According to ML-HSE06, interstitial H (H_i) in RbLiMoO4 (lithium rubidium molybdate) (Cc) (remark: further charges may be stable) has a transition level above valence band (0/-1) of 5.15 eV. At the ML-HSE06 level, N incorporated on the Se sublattice (N_Se) in Ge8Se7S (P-1) (remark: further charges may be stable) shows a transition level above valence band (0/-1) of 0.13 eV. According to ML-r²SCAN+rVV10 with HSE06 band edges, As incorporated on the Se sublattice (As_Se) in Bi4SiSe7 (P-3m1) (remark: further charges may be stable) has a transition level above valence band (0/-1) of 0.00 eV. At the ML-r²SCAN with HSE06 band edges level, Li on Ca's site in Li4CaBi2 (R-3m) (remark: further charges may be stable) shows a transition level above valence band (0/-1) of 0.02 eV. At the ML-HSE06 level, Mg incorporated on the Na sublattice (Mg_Na) in sodium barium mercury antimonide NaBaHgSb (P4/nmm) (remark: further charges may be stable) shows a transition level above valence band (0/-1) of 0.88 eV. At the ML-HSE06 level, Li on Hg's site in HgZn3Se4 (Pmn21) (remark: further charges may be stable) shows a transition level above valence band (0/-1) of 0.04 eV. At the ML-HSE06 level, Cu vacancy in Cu2CdSiTeSe3 (Cm) (remark: further charges may be stable) shows a transition level above valence band (0/-1) of 0.06 eV. At the ML-HSE06 level, Pm on K's site in K6Na2Tl2Ge3P7 (P1) (remark: further charges may be stable; 4f levels left out) shows a transition level above valence band (0/-1) of 1.24 eV. At the ML-r²SCAN+rVV10 with HSE06 band edges level, Se on Cl's site in CuCl (I41/amd) (remark: further charges may be stable) shows a transition level above valence band (0/-1) of 1.15 eV. At the ML-HSE06 level, N on O's site in Y3MnO6 (P-1) (remark: further charges may be stable) shows a transition level above valence band (0/-1) of 1.59 eV. At the ML-HSE06 level, N incorporated on the Te sublattice (N_Te) in MgCu2GeTe4 (I-42m) (remark: further charges may be stable) shows a transition level above valence band (0/-1) of 0.05 eV. At the ML-HSE06 level, antisite vanadium on the B sublattice in BVO4 (P2_1/c) (remark: further charges may be stable) shows a transition level above valence band (0/-1) of 3.74 eV.